* YIr₄AuHg (Cmmm): ML-DFT (r2SCAN) net magnetic moment 0.001 μB/atom
* DyMnSi (Cmcm): ML-DFT (r2SCAN) (remark: 4f moments left out) net magnetic moment 0.000 μB/atom
* Sr₃MnTa₃Br₈ (Pc): ML-r2SCAN+U+rVV10 net magnetic moment 0.000 μB/atom
* Ag3PbF7 (Cm): ML-DFT (r2SCAN) net magnetic moment 0.000 μB/atom
* AuCr₂FeO₆ (C2/m): ML-r2SCAN+U net magnetic moment 0.001 μB/atom
* MnHgAs₃Pt (Pmmm): ML-r2SCAN+rVV10 net magnetic moment 0.001 μB/atom
* Ac2SbSe (R-3m): ML-DFT (r2SCAN) net magnetic moment 0.000 μB/atom
* KPrTe₂ (Fd3̄m): ML-r2SCAN+rVV10 (remark: 4f moments left out) net magnetic moment 0.000 μB/atom
* monoclinic calcium gallate: ML-r2SCANh net magnetic moment 0.000 μB/atom
* Mg4CdO5 (P-3m1): ML-r2SCAN+rVV10 net magnetic moment 0.000 μB/atom
* Fe₃Co₂Ge (P3̄m1): ML-DFT (r2SCAN) net magnetic moment 1.946 μB/atom
* La₂MnTaN₅ (Cmc2₁): ML-DFT (r2SCAN) net magnetic moment 0.000 μB/atom